Output of a DFT surrogate for materials that may not exist (not calculations):

Q: What does ML-r2SCAN+rVV10 give for melt-quenched amorphous (SiO2)0.94(SrO)0.06 (remark: a learned potential made the glass)?
A: The Young's modulus (Y) is 67 GPa.

Task: estimate the ML-r2SCAN result for a-Fe55Co11Si26B8 (remark: a learned potential made the glass; the modulus is about 15% above a fully relaxed glass's).
Answer: Young's modulus (Y) 171 GPa

Task: estimate the ML-r2SCAN+rVV10 result for amorphous Si53Ca18Al16Mo13 oxide (remark: a learned potential made the glass).
Answer: Young's modulus (Y) 66 GPa

Q: What does ML-r2SCAN+rVV10 give for melt-quenched amorphous Ba28N40H32 (mass density 2.188 g cm⁻³) (remark: a learned potential made the glass)?
A: The Young's modulus (Y) is 52.0 GPa.

Q: What does ML-r2SCAN+rVV10 give for amorphous Sb53Ge16P5S26 (remark: a learned potential made the glass)?
A: The Young's modulus (Y) is 32.0 GPa.

Task: estimate the ML-r2SCAN+rVV10 result for amorphous Ti72Zr28 oxide (remark: a learned potential made the glass).
Answer: Young's modulus (Y) 129 GPa

Q: What does ML-r2SCAN+rVV10 give for melt-quenched amorphous Mo49As4Te47 (remark: a learned potential made the glass)?
A: The Young's modulus (Y) is 44.0 GPa.

Q: What does ML-r2SCAN+rVV10 give for amorphous Ga79Mg21 oxide (remark: a learned potential made the glass)?
A: The Young's modulus (Y) is 115 GPa.